Values estimated by a neural network for real and hypothetical materials

When monoclinic C16 Hf7 N32 Ti1 (C2) is calculated with ML-LDA, the bulk modulus is 58 GPa. When ML GaTe contacted by Co(10-10) is calculated with ML-r2SCAN+rVV10, the unrelaxed work of separation is 1.02 J/m². We ran ML-r2SCAN+rVV10 on non-crystalline Ga–Li–Ta–Si–O (27.4 at.% Ga, 5.2 at.% Li, 4.8 at.% Ta, 2.4 at.% Si and 60.3 at.% O) (remark: a learned potential made the glass) and found that its density is 5.24 g/cm³. We ran ML-r2SCAN+rVV10 on tetragonal Ag1 Bi1 La2 (P4/mmm) and found that its predicted band gap is 0.00 eV. When rhombohedral Ba6 Ir1 Pt1 (R-3) is calculated with ML-r2SCAN, the predicted band gap is 0.00 eV. We ran ML-r2SCAN on amorphous Fe73W27 (remark: a learned potential made the glass) and found that its density is 11.62 g/cm³. We ran ML-r2SCAN+rVV10 on orthorhombic Ba1 Cd1 Mg1 Te3 (Cmcm) and found that its mean lattice thermal conductivity with one isotope of each element at 300 K by the Boltzmann equation in r2SCAN is 0.77 W/(m K). We ran ML-r2SCAN on crystalline ScZrN2 on top of a-ZrO2 (remark: a learned potential made the glass; this method failed a lab check) and found that its effective work function is 3.48 eV. We ran ML-r2SCAN with HSE06 band edges on Ni3Ge on BP(001) (remark: this method failed a lab check) and found that its electron barrier is 1.33 eV. We ran ML-r2SCAN+U on monoclinic Bi1 Cd1 Fe1 O6 Sr1 (P21) and found that its shear modulus is 65 GPa. When tetragonal In1 Mg3 Pd13 Y6 (P-4m2) is calculated with ML-r2SCAN, the bulk modulus is 107 GPa. When an orthorhombic La1 Rh2 Sn1(001) slab (Pmma) is calculated with an ML model of the study of adsorption in HSE06+D4 (starting from r2SCAN's structures), the adsorption energy of NH3 by HSE06+D4 is -0.72 eV. When tetragonal Ga4 Mn3 Ni9 (I4/mmm) is calculated with ML-r2SCAN, the energy of formation is -0.33 eV per atom. When amorphous Si7Te51S42 is calculated with ML-r2SCAN+rVV10 (remark: a learned potential made the glass), the density is 4.25 g/cm³. When tetragonal Cr2 Fe9 La1 Pt10 (P4/mmm) is calculated with ML-r2SCAN, the energy of formation is -0.38 eV per atom. We ran ML-r2SCAN on a film of RuAl on Si(001), with Mo segregated at the interface and found that its interface energy is 0.33 J/m².